{"formula": "Fm-3m BaF2 (111) contacted by Cmcm TiSi2 (021)", "xc": "ML-r²SCAN+rVV10 with HSE06 band edges", "remark": "this method failed a lab check", "n-type Schottky barrier [eV]": 2.92}
{"formula": "C2/c ZnSiO3 (010) contacted by Fm-3m Al (111)", "xc": "ML-r²SCAN+rVV10 with HSE06 band edges", "remark": "this method failed a lab check", "n-type Schottky barrier [eV]": 1.18}
{"formula": "P63/mmc Hf(10-11) on C2/c SrGeO3(11-1)", "xc": "ML-r²SCAN+rVV10 with HSE06 band edges", "remark": "this method failed a lab check", "n-type Schottky barrier [eV]": 0.48}
{"formula": "I4/mmm MoSi2(001) on Pbca HfO2(010), fit 2", "xc": "ML-r²SCAN+rVV10 with HSE06 band edges", "remark": "this method failed a lab check", "n-type Schottky barrier [eV]": 1.36}
{"formula": "P-6m2 WN(0001) on I4/mmm Ba2PbO4(112), fit 3", "xc": "ML-r²SCAN+rVV10 with HSE06 band edges", "remark": "this method failed a lab check", "n-type Schottky barrier [eV]": -0.22}
{"formula": "Cmc21 Cs2Se3 (010) contacted by P-3m1 Sc2C (0001)", "xc": "ML-r²SCAN+rVV10 with HSE06 band edges", "remark": "this method failed a lab check", "n-type Schottky barrier [eV]": 0.37}
{"formula": "R-3 BiI3 (01-12) contacted by Fd-3m YPt2 (100)", "xc": "ML-r²SCAN+rVV10 with HSE06 band edges", "remark": "this method failed a lab check", "n-type Schottky barrier [eV]": 0.48}
{"formula": "I41/a CaMoO4 (112) contacted by Fm-3m Ir (111)", "xc": "ML-r²SCAN+rVV10 with HSE06 band edges", "remark": "this method failed a lab check", "n-type Schottky barrier [eV]": 1.07}
{"formula": "Cmcm LaRh(010) on P63mc AlN(10-10)", "xc": "ML-r²SCAN+rVV10 with HSE06 band edges", "remark": "this method failed a lab check", "n-type Schottky barrier [eV]": 2.77}
{"formula": "R-3 MgPSe3 (0001) contacted by Pm-3m NiAl (110)", "xc": "ML-r²SCAN+rVV10 with HSE06 band edges", "remark": "this method failed a lab check", "n-type Schottky barrier [eV]": 1.39}
{"formula": "Pbcn Rh2O3 (010) contacted by Fm-3m HoAs (100)", "xc": "ML-r²SCAN+rVV10 with HSE06 band edges", "remark": "this method failed a lab check; 4f levels left out", "n-type Schottky barrier [eV]": 1.02}
{"formula": "P-31m SrSb2O6 (11-20) contacted by I4/mmm Mn3Ga (112), lattice match 2", "xc": "ML-r²SCAN+rVV10 with HSE06 band edges", "remark": "this method failed a lab check", "n-type Schottky barrier [eV]": 0.90}